Crystal, Symmetry, Theory, ΔE_f [eV per atom]
Sn₂Cd₂SbAs₃, C2, ML-r2SCAN+rVV10, -0.12
iron ruthenium silicide (FeRu₃Si₈), Pm3̄m, ML-DFT (r2SCAN), -0.32
lanthanum zinc tin arsenide (LaZnSnAs), Amm2, ML-r2SCAN+rVV10, -0.83
Y-Zr-Rh compound YZr₃Rh₄, R3̄m, ML-DFT (r2SCAN), -0.82